Properties predicted by machine learning for known or invented materials

ML-r²SCAN gives Si and Zn on each other's sites in SrZn2Si2 (space group I4/mmm) (charge: 0) a formation energy of a close antisite pair of 0.60 eV.
ML-r²SCAN gives one magnesium and one gold atom with their lattice sites swapped in Sn₆Mg₃Au (space group P2₁/m) (charge: 0) a formation energy of a close antisite pair of 0.28 eV.
ML-r²SCAN predicts that one magnesium and one barium atom with their lattice sites swapped in BaMg₅Ge₂ (space group Immm) (charge: 0) has a formation energy of a close antisite pair of 1.89 eV.
ML-r2SCAN+rVV10 predicts that one silicon and one selenium atom with their lattice sites swapped in Ca₃Si₄Sn₂Se₁₀S₅ (space group C2) (charge: 0) has a formation energy of a close antisite pair of 3.60 eV.
ML-r²SCAN gives Si and Ni on each other's sites in Ni2Si3 (space group Pnma) (charge: 0) a formation energy of a close antisite pair of 2.14 eV.
ML-r2SCAN+rVV10 gives one tellurium and one yttrium atom with their lattice sites swapped in YMo₆Te₈ (space group R-3) (charge: 0) a formation energy of a close antisite pair of 3.35 eV.
ML-r²SCAN predicts that one ruthenium and one rhodium atom with their lattice sites swapped in SrRuRhP₂ (space group I-4m2) (charge: 0) has a formation energy of a close antisite pair of 0.22 eV.
ML-r²SCAN gives one strontium and one calcium atom with their lattice sites swapped in ordered Sr₀.₇₅Ca₀.₂₅O (space group Cm) (charge: 0) a formation energy of a close antisite pair of -0.23 eV.
ML-r²SCAN gives one sulfur and one selenium atom with their lattice sites swapped in ordered HgSe₀.₅S₀.₅ (space group R3m) (charge: 0) a formation energy of a close antisite pair of 0.03 eV.
ML-r²SCAN gives one indium and one tin atom with their lattice sites swapped in InGaSn (space group I4mm) (charge: 0) a formation energy of a close antisite pair of -0.05 eV.
ML-r²SCAN predicts that one iron and one cadmium atom with their lattice sites swapped in CdFePa₂O₈ (space group I-4) (charge: 0) has a formation energy of a close antisite pair of 1.14 eV.
ML-r²SCAN predicts that As and Cu on each other's sites in SrCu2As2 (space group I4/mmm) (charge: 0) has a formation energy of a close antisite pair of 1.94 eV.
ML-r²SCAN gives Zn and Sc on each other's sites in Zn2Sc2O5 (space group Pna21) (charge: 0) a formation energy of a close antisite pair of 0.67 eV.
ML-r2SCAN+rVV10 gives one phosphorus and one sulfur atom with their lattice sites swapped in NiPS₃ (space group C2/m) (charge: 0) a formation energy of a close antisite pair of 3.53 eV.
ML-r²SCAN gives one strontium and one copper atom with their lattice sites swapped in wesselsite (SrCuSi₄O₁₀) (charge: 0) a formation energy of a close antisite pair of 2.90 eV.
ML-r²SCAN gives one silver and one zinc atom with their lattice sites swapped in Ag₂ZnGeSe₄ (space group Pmn2₁) (charge: 0) a formation energy of a close antisite pair of 0.16 eV.